ML estimates for known or invented materials (not calculations):

La0.6Y0.4O1.5/Si insulator-semiconductor interface / ML-r²SCAN with hybrid band edges (remark: a learned potential made the glass; this method failed a lab check) / CBO (La0.6Y0.4O1.5 relative to Si) 1.74 eV
amorphous Si0.6Hf0.4O2 on InAs / ML-r²SCAN with hybrid band edges (remark: a learned potential made the glass; this method failed a lab check) / CBO (Si0.6Hf0.4O2 relative to InAs) 4.45 eV
Nd2Zn2O5/GaN insulator-semiconductor interface / ML-r²SCAN with hybrid band edges (remark: a learned potential made the glass; this method failed a lab check; 4f levels left out) / CBO (Nd2Zn2O5 relative to GaN) 0.50 eV
amorphous Hf2Sc2O7 on Si / ML-r²SCAN with hybrid band edges (remark: a learned potential made the glass; this method failed a lab check) / CBO (Hf2Sc2O7 relative to Si) 1.52 eV
Sc0.8Y0.2O1.5/InGaP2 insulator-semiconductor interface / ML-r²SCAN with hybrid band edges (remark: a learned potential made the glass; this method failed a lab check) / CBO (Sc0.8Y0.2O1.5 relative to InGaP2) 1.88 eV
Ta0.9Hf0.1O2.45/4H-SiC insulator-semiconductor interface / ML-r²SCAN with hybrid band edges (remark: a learned potential made the glass; this method failed a lab check) / CBO (Ta0.9Hf0.1O2.45 relative to 4H-SiC) 0.37 eV
Nb0.8Si0.2O0.97N0.42/GaN insulator-semiconductor interface / ML-r²SCAN with hybrid band edges (remark: a learned potential made the glass; this method failed a lab check) / CBO (Nb0.8Si0.2O0.97N0.42 relative to GaN) 0.35 eV
La0.5P0.5O1.22N0.52/4H-SiC insulator-semiconductor interface / ML-r²SCAN with hybrid band edges (remark: a learned potential made the glass; this method failed a lab check) / CBO (La0.5P0.5O1.22N0.52 relative to 4H-SiC) 1.86 eV
amorphous Zn0.8Y0.2O1.1 on InP / ML-r²SCAN with hybrid band edges (remark: a learned potential made the glass; this method failed a lab check) / CBO (Zn0.8Y0.2O1.1 relative to InP) 0.51 eV
Al0.9La0.1O0.91N0.39/1L-MoS2 insulator-semiconductor interface / ML-r²SCAN with hybrid band edges (remark: a learned potential made the glass; this method failed a lab check) / CBO (Al0.9La0.1O0.91N0.39 relative to MoS2) 2.33 eV
TiO1.22N0.52/1L-WS2 insulator-semiconductor interface / ML-r²SCAN with hybrid band edges (remark: a learned potential made the glass; this method failed a lab check) / CBO (Ti1O1.22N0.52 relative to WS2) -0.04 eV
SnO2/Ge insulator-semiconductor interface / ML-r²SCAN with hybrid band edges (remark: a learned potential made the glass; this method failed a lab check) / CBO (SnO2 relative to Ge) -0.76 eV
B0.5La0.5O0.91N0.39/4H-SiC insulator-semiconductor interface / ML-r²SCAN with hybrid band edges (remark: a learned potential made the glass; this method failed a lab check) / CBO (B0.5La0.5O0.91N0.39 relative to 4H-SiC) 0.80 eV
amorphous Tb0.7Sr0.3O0.98N0.25 on GaN / ML-r²SCAN with hybrid band edges (remark: a learned potential made the glass; this method failed a lab check; 4f levels left out) / CBO (Tb0.7Sr0.3O0.98N0.25 relative to GaN) 0.88 eV
Ge0.7Zr0.3O2/4H-SiC insulator-semiconductor interface / ML-r²SCAN with hybrid band edges (remark: a learned potential made the glass; this method failed a lab check) / CBO (Ge0.7Zr0.3O2 relative to 4H-SiC) 0.41 eV
amorphous Pr0.6Si0.4O1.46N0.16 on monolayer WS2 / ML-r²SCAN with hybrid band edges (remark: a learned potential made the glass; this method failed a lab check; 4f levels left out) / CBO (Pr0.6Si0.4O1.46N0.16 relative to WS2) 2.97 eV
Sr2Ta2O7/Si insulator-semiconductor interface / ML-r²SCAN with hybrid band edges (remark: a learned potential made the glass; this method failed a lab check) / CBO (Sr2Ta2O7 relative to Si) 1.28 eV
amorphous Sr0.8Ta0.2O1.9 on Si / ML-r²SCAN with hybrid band edges, after melting in r²SCAN (remark: this method failed a lab check) / CBO (Sr0.8Ta0.2O1.9 relative to Si) 1.27 eV
amorphous In0.8Si0.2O1.6 on monolayer WSe2 / ML-r²SCAN with hybrid band edges (remark: a learned potential made the glass; this method failed a lab check) / CBO (In0.8Si0.2O1.6 relative to WSe2) -1.17 eV
Al0.9Sn0.1O1.55/4H-SiC insulator-semiconductor interface / ML-r²SCAN with hybrid band edges (remark: a learned potential made the glass; this method failed a lab check) / CBO (Al0.9Sn0.1O1.55 relative to 4H-SiC) 0.07 eV
Ge0.7Si0.3O2/GaAs insulator-semiconductor interface / ML-r²SCAN with hybrid band edges (remark: a learned potential made the glass; this method failed a lab check) / CBO (Ge0.7Si0.3O2 relative to GaAs) 1.60 eV
amorphous Zr0.8Mg0.2O1.54N0.17 on GaN / ML-r²SCAN with hybrid band edges (remark: a learned potential made the glass; this method failed a lab check) / CBO (Zr0.8Mg0.2O1.54N0.17 relative to GaN) 1.19 eV
Pr0.9Hf0.1O1.55/4H-SiC insulator-semiconductor interface / ML-r²SCAN with hybrid band edges (remark: a learned potential made the glass; this method failed a lab check; 4f levels left out) / CBO (Pr0.9Hf0.1O1.55 relative to 4H-SiC) -0.08 eV
Y0.6P0.4O1.9/GaN insulator-semiconductor interface / ML-r²SCAN with hybrid band edges (remark: a learned potential made the glass; this method failed a lab check) / CBO (Y0.6P0.4O1.9 relative to GaN) 3.05 eV
Ba2Ga2O5/4H-SiC insulator-semiconductor interface / ML-r²SCAN with hybrid band edges (remark: a learned potential made the glass; this method failed a lab check) / CBO (Ba2Ga2O5 relative to 4H-SiC) -0.05 eV
Nb2O5/Ge insulator-semiconductor interface / ML-r²SCAN with hybrid band edges (remark: a learned potential made the glass; this method failed a lab check) / CBO (Nb2O5 relative to Ge) 1.01 eV
Al0.5Si0.5O0.7N0.7/1L-MoS2 insulator-semiconductor interface / ML-r²SCAN with hybrid band edges (remark: a learned potential made the glass; this method failed a lab check) / CBO (Al0.5Si0.5O0.7N0.7 relative to MoS2) 2.08 eV
amorphous Ti0.8Ga0.2O1.9 on monolayer WSe2 / ML-r²SCAN with hybrid band edges (remark: a learned potential made the glass; this method failed a lab check) / CBO (Ti0.8Ga0.2O1.9 relative to WSe2) -0.20 eV
La0.8Sr0.2O1.4/GaN insulator-semiconductor interface / ML-r²SCAN with hybrid band edges (remark: a learned potential made the glass; this method failed a lab check) / CBO (La0.8Sr0.2O1.4 relative to GaN) 1.58 eV
Zr0.8Mg0.2O1.8/1L-MoS2 insulator-semiconductor interface / ML-r²SCAN with hybrid band edges (remark: a learned potential made the glass; this method failed a lab check) / CBO (Zr0.8Mg0.2O1.8 relative to MoS2) 2.27 eV
Si2Nb2O9/Si3Ge insulator-semiconductor interface / ML-r²SCAN with hybrid band edges (remark: a learned potential made the glass; this method failed a lab check) / CBO (Si2Nb2O9 relative to Si3Ge) 0.80 eV
Er0.6Ga0.4O1.5/1L-MoS2 insulator-semiconductor interface / ML-r²SCAN with hybrid band edges (remark: a learned potential made the glass; this method failed a lab check; 4f levels left out) / CBO (Er0.6Ga0.4O1.5 relative to MoS2) 2.39 eV